These calculated values have been blurred a little, so none is exact.

We consider the Sc–Si complex (Sc_{Hf}–Si_{Hf}) in m-HfO2 (remark: the host may rearrange around Sc_Hf–Si_Hf(+1)), for which the approximate HSE ε(+/2+) − E_v is -0.12 eV.
For a system consisting of migration of the Ta_{Ru}–V_{Ru} pair in hcp Ru (P6_3/mmc), the approximate r²SCAN dopant–vacancy binding energy (positive for a bound pair) is 0.16 eV.
For the segregation energy from bulk In0.25Ga0.75N of the In0.25Ga0.75N/GaN(0001) heterojunction with an interfacial Se_N defect (2D concentration of 2.85×10¹⁴ atoms per cm²), approximate r²SCAN yields -0.19 eV.
Q: What is the approximate HSE interfacial segregation energy (Si bulk reference) for Li as an interstitial at the interface of GaP on Si(001) (1.69×10¹⁴ per cm²)? A: 0.01 eV.
With the approximate r2SCAN+rVV10 with HSE06 band edges functional, the conduction band step from BaO2 to Cu2WS4 for the tetragonal Cu2WS4(001)/tetragonal BaO2(001) interface works out to -1.7 eV.
For migration of the C interstitial in hexagonal La2O3 (P-3m1, 4+ charge state) (remark: The lowest form's or the saddle's largest moves, in the smaller cell and then in HSE06, add up to over 0.8 Å, so HSE06's value is less sure), approximate r²SCAN gives the ΔE_m for migration in the (0 0 1) plane as 1.41 eV.
We report the approximate r²SCAN segregation energy from bulk In0.5Ga0.5As for Bi in place of As or P at the interface of In0.5Ga0.5As on InP(001) (0.72×10¹⁴ per cm²) as -0.03 eV.
Entry for ZrSeS on PtSe2 (remark: this method failed a lab check: barrier for holes): approximate r2SCAN+rVV10 with HSE06 band edges valence band step from ZrSeS to PtSe2 = about 0.67 eV.
The short answer is that the approximate HSE E_bind for N_{O}^{×} + V_{O}^{••} -> (N_{O}–V_{O})^{••} (positive = bound) for the N–vacancy complex (N_{O}–V_{O}) in rhombohedral AlLaO3 is about 0.7 eV.
If approximate HSE is used for the Ga–N complex (Ga_{Ge}–N_{O}) in rutile GeO2 (P4_2/mnm), the resulting E_bind for neutral pair from neutral constituents (positive = bound) is about 0.4 eV.
Next is Ga on In's site next to N on O's site in bixbyite In2O3 (Ia-3), where approximate HSE puts the ε(0/+) − E_v at about 1.7 eV.
The approximate r²SCAN prediction for the partitioning energy (bulk In0.5Ga0.5P minus bulk GaAs) of Mg substituting for Ga or In at the In0.5Ga0.5P/GaAs(001) interface (2D concentration of 1.56×10¹⁴ atoms per cm²) is about 0.07 eV.
Within approximate r2SCAN+rVV10 with HSE06 band edges, the valence band step from PtO2 to WSi2N4 for the 2D heterostructure PtO2/WSi2N4 (remark: this method failed a lab check: barrier for holes) comes to about 2.35 eV.
Note that the approximate r2SCAN+rVV10 work of separation per unit area for P-3m1 TiSe2(0001) on P63/mmc Sm(0001) is about 2.91 J/m^2.
Estimated partition energy ΔE_part (in Ge relative to in Si) for substitutional P on Ge or Si sites at the Ge/Si(111) interface (2D concentration of 1.95×10¹⁴ atoms per cm²) (approximate r²SCAN): about 0.35 eV.
